Neural-network predictions (not first-principles results)

KEuGeS4 (space group P212121) | ML-r2SCAN+rVV10 | bulk modulus K: 27.6 GPa
Fm-3m MgO(100) on Fm-3m RbCl(110) | ML-r2SCAN+rVV10 with HSE06 band edges | valence-band offset (MgO minus RbCl): 1.24 eV
Cu6SnWSe8 (space group F-43m), magnesium substituting for copper (Mg_Cu) | ML-HSE (remark: further charges may be stable) | donor level (0/+1) above Ev: 0.89 eV
amorphous In71Sn25Ge4 oxide | ML-r2SCAN+rVV10 (remark: a learned potential made the glass) | density (d): 6.73 g/cm3
Mo3C2H (space group P-6m2), (0001) surface | ML-r²SCAN | workfunction: 4.69 eV
Li2NbVS4 (space group P-6m2) | ML-HSE | estimated band gap: 0.98 eV
CaBi2F8 (110) surface (space group I4/mmm), from the bulk band edges | ML-r²SCAN | VBM depth below vacuum: 7.81 eV
CaSnN2 (space group I-42d), nitrogen self-interstitial (N_i) | ML-r2SCAN with HSE06 band edges (remark: further charges may be stable) | donor level (0/+1) above Ev: 1.45 eV
amorphous Hf43Nb37Ti20 oxide | ML-r2SCAN+rVV10 (remark: a learned potential made the glass) | density (d): 6.37 g/cm3
Cd4SnTe5 (space group I4) | ML-r2SCAN and r2SCAN+rVV10 | static εr: 40.8
TlCs2Br3 (10-13) surface (space group P-3m1) | ML-r2SCAN+rVV10 | E_surf: 0.22 J m⁻²
YBi7In8O24 (space group P1), migration of the oxygen vacancy, ion charge: -2, path: the easiest | ML-r2SCAN on a learned potential's paths | E_mig: 0.61 eV
Te3O7 (space group C2/c) | ML-r²SCAN | shear modulus: 37.5 GPa
Ga0.625In0.375As–InP heterointerface on GaAs(001) | ML-HSE06 + SOC (remark: this method failed a lab check) | valence-band offset (In0.375Ga0.625As minus InP): 0.44 eV
Al(Mn) alloy at 400 K | ML-r²SCAN | grain boundary segregation free energy: -0.10 eV
ferric oxide (Fe2O3) (space group Immm), (013) facet | ML-r²SCAN | VBM depth below vacuum: 5.84 eV